Output of a DFT surrogate

Co3HfInIr2Ta [P4/mmm] was studied in ML-r2SCAN, where its imaginary part of the dielectric function at 633 nm equals 21.

Au2Ba10Bi3Pt [P21/m] was studied in ML-r2SCAN, where its imaginary part of the dielectric function at 633 nm equals 9.